Estimates, from a fitted model

# ML-estimated atomic volume Ω [Å³]; ML-estimated bulk modulus [GPa]; ML-estimated linear thermal expansion coefficient [10⁻⁶/K]; ML-estimated enthalpy of formation from the elements [eV/atom]; ML-estimated thermal conductivity [W/(m K)]
NaZr2TiS11 21.4, 36, 14.1, -1.26, 1.43
KCoF4 14.21, 45, 18.7, -2.52, 2.72
SrH5BrO3 11.71, 31, 24.5, -1.55, 1.32
K3InAs2 33.2, 21, 26.5, -0.56, 1.27
Cu3Nd3O4W3Zr4 16.65, 140, 8.3, -1.36, 6.2
BC6CsF4H6N4 12.38, 12, 29.8, -0.72, 1.49
Mn0.85Cd0.15Cl2 23.6, 26, 20.4, -1.53, 1.52
EuAl2Br8 33.6, 13, 23.4, -1.67, 0.57
Zr3Se4I 24.8, 48, 14.1, -1.48, 3.99
SrY2H2O5 12.22, 90, 11.5, -2.97, 2.49
AgIn0.79Ga0.21Te2 32.1, 36, 7.6, -0.30, 1.11
Si2Pt 15.51, 170, 9.8, -0.44, 30.1
TbCuF6 13.63, 44, 13.4, -2.98, 1.98
KInV2S7 23.8, 21, 18.3, -0.92, 1.13
Mn2PbC9BrO9 17.00, 31, 10.7, -0.86, 2.72
CsBrF2 24.4, 14, 43.7, -1.86, 0.61
SrGa2As2 24.1, 60, 11.8, -0.76, 4.14
Sc0.8V0.2N0.86O0.13 11.33, 190, 8.9, -2.12, 6.9
Cs2Ge3HgSe8 31.2, 18, 19.1, -0.64, 0.458
Pd3SnSr 20.0, 90, 15.4, -0.70, 22.5
Al0.9Mn0.1AsO4 13.82, 36, 9.3, -2.25, 4.83
K3Cr2I9 38.0, 13, 32.8, -1.02, 0.51
NdGd5IO11 14.90, 140, 10.5, -3.34, 1.42
Li5Ti2VSi2O13 10.30, 100, 10.3, -2.87, 2.57
MgNdSb 26.8, 55, 14.0, -0.85, 2.76
Sr2Ca2Al4O10 11.92, 130, 10.3, -3.42, 2.63
Ba3MnMgO6 15.01, 110, 12.2, -2.79, 1.44
BaErAgTe3 31.4, 38, 15.5, -1.38, 0.79
BSbH6C5F4 12.09, 9, 30.2, -0.72, 1.68
Sc1.53Ta0.47N1.96O0.04 10.91, 250, 8.2, -2.02, 32.0
LaClSi 24.4, 51, 16.6, -1.67, 10.0
Sc3TiN4 10.73, 240, 9.5, -2.11, 34.7